## Ca2Rh3PdGe4 in P-4m2
ML-r²SCAN results
max. plasma freq.: 4.55 eV

## C26H30N4O9 in C2
ML-r2SCAN+rVV10 shifted to the HSE06 gap results
long-wavelength refractive index: 1.73

## Zr11VO24 in Pmm2
ML-r2SCAN+U and HSE06 results
highest piezoelectric d constant for shear deformation: 68 pC/N

## Mn2SbO6 in P42/mnm
ML-r2SCAN+U results
atomic volume: 10.5 Å3/atom

## Rb3Ag2BaF9 in Pm
ML-r²SCAN results
total density of states (TDOS) at E_F: 0.136 per eV per atom

## BaIn2Te4 in Cccm, at T = 300 K
ML-r2SCAN+rVV10 results
thermal-conductivity-weighted median phonon group velocity: 1.38 km/s

## BaSrCa2Si2 in P321
ML-r2SCAN+SOC results
r2SCAN-calculated gap including spin-orbit effects: 0.44 eV

## ZrMnZn4 in P2/c
ML-r2SCAN+U results
elastic stiffness C12: 72 GPa

## BaCu11As7S3 in P2/m
ML-r²SCAN results
real part of the relative permittivity at 633 nm: 1.8

## MoTa5 in P-62m
ML-r²SCAN results
spectral reflectance R(λ) at 550 nm: 49.2 %

## KCo2Cu7Si2Se2S8 in P-1, at T = 300 K
ML-r²SCAN results
constant-volume heat capacity: 1.99 MJ/(m³ K)

## ZnAuF6 in P-1, at T = 300 K
ML-r2SCAN+rVV10 results
Wigner coherence term as a percentage of total κ_L: 7.0

## ScAg on GaN(0001)
ML-r2SCAN with HSE06 band edges results
remark: this method failed a lab check
φ_Bp: 2.28 eV

## ZrSc25N5O9 in Pc
ML-r²SCAN results
total density of states (TDOS) at E_F: 0.462 per eV per atom

## Ni2Ge in P63/mmc
ML-r²SCAN results
rms Fermi velocity ⟨v_F²⟩^(1/2): 4.58 ×10⁵ m/s

## Ti5CrCu3Se12 in Pmmm
ML-r²SCAN results
universal anisotropic index: 0.197